Surrogate-model predictions

Task: estimate the estimated r2SCAN+rVV10 result for hexagonal Nb3S4(10-10) on cubic MgCu2(110).
Answer: ideal work of separation 1.8 J/m²